Machine-learning estimates, not calculations

* P63/mmc Ti(10-10) on P21/c Ba2Bi2O5(100): ML-predicted r2SCAN+rVV10 (remark: this method failed a lab check: work of separation) ideal work of separation 3.48 J/m^2
* BP(111)A [F-43m] covered by MgPSe3(0001) [R-3]: ML-predicted r2SCAN+rVV10 ideal work of separation 0.97 J/m^2